Properties predicted by machine learning for known or invented materials:

Q: What does ML-r2SCAN+rVV10 give for Er6RuI10 (P1)?
A: The cohesive energy per atom is 4.2 eV/atom.

Q: What does ML-r2SCAN meta-GGA give for Zn4P3 (C2/m)?
A: The volume is 18 Å3/atom.

Task: estimate the ML-r2SCAN with spin–orbit coupling result for PdRbScF6 (P42nm).
Answer: linear-in-k valence-band spin-splitting parameter 0.067 eV Å

Q: What does ML-r2SCAN meta-GGA give for Sr4ZnGaN (Cmcm)?
A: The hyperbolic bandwidth is 0.00 eV.

Task: estimate the ML-r2SCAN+rVV10 shifted to the HSE06 gap result for Cs3La3US8 (R-3m).
Answer: optical absorption edge at 10 μm⁻¹ (direct transitions only) 4.4 eV

Q: What does ML-r2SCAN with HSE06 band edges give for Ge vacancy in GeO2 (C2/m) (in the growth that favours it most) (remark: further charges may be stable)?
A: The charge-state +1 formation energy (E_F at the VB maximum) is 6.4 eV.

Q: What does ML-r2SCAN meta-GGA give for HfZr3Pd2 (P4mm)?
A: The mass per unit volume is 9 g cm⁻³.

Q: What does ML-r2SCAN+rVV10 give for CsAgBrCl (Cmcm)?
A: The estimated direct gap E_g^dir is 2.8 eV.

Task: estimate the ML-r2SCAN meta-GGA result for Hf18Ti6Be3VGa8 (P4mm).
Answer: Debye temperature 322 K

Q: What does ML-HSE06 hybrid DFT give for Mg3Gd4O9 (R3)?
A: The normal-incidence reflectivity from ε_∞ is 0.10.

Task: estimate the ML-r2SCAN+U shifted to the HSE06 gap result for CsNiCoF6 (R3).
Answer: optical absorption edge at 1 μm⁻¹ (direct transitions only) 3.5 eV

Task: estimate the ML-r2SCAN+rVV10 and r2SCAN result for IrOF (P3m1).
Answer: infrared intensity sum 1329 km/mol